Values estimated by a neural network for real and hypothetical materials (not simulated directly):

MoZn₆Sc₂ (Imm2) / ML-r2SCAN / interband ε2 averaged over 800–2500 nm 41
Zr₄AsSe₅ (C2/m) / ML-r2SCAN+rVV10 / formation energy with SOC -1.5 eV per atom